Machine-learning estimates, not calculations

Q: What does ML-r2SCAN+rVV10 give for the TaN (100) [Fm3̄m]/Ba₃In₂O₆ (001) [I4/mmm] interface (remark: this method failed a lab check: work of separation)?
A: The ideal work of separation is 1.38 J m-2.

Q: What does ML-r2SCAN+rVV10 give for the HfW₂ (111) [Fd3̄m]/NaCl (100) [Fm3̄m] interface (remark: this method failed a lab check: work of separation)?
A: The ideal work of separation is 0.6 J m-2.

Q: What does ML-r2SCAN+rVV10 give for the YSi₂ (103) [I4₁/amd]/Al (110) [Fm3̄m] interface?
A: The ideal work of separation is 1.45 J m-2.

Task: estimate the ML-r2SCAN+rVV10 result for the Bi₂O₂Te (101) [I4/mmm]/CdF₂ (111) [Fm3̄m] interface.
Answer: ideal work of separation 0.55 J m-2